| Formula | Method | Remark | Work of separation [J/m²] |
|---|---|---|---|
| F-43m LiZnN(110)/I4/mmm Bi2O2Se(103) interface | ML-r2SCAN+rVV10 | this method failed a lab check | 1.31 |